Crystal & Symmetry & Method & ε$_{∞}$ \\
\hline
triclinic MoB$_{2}$O$_{6}$ & P1 & ML-DFT (r2SCAN) & 3.4 \\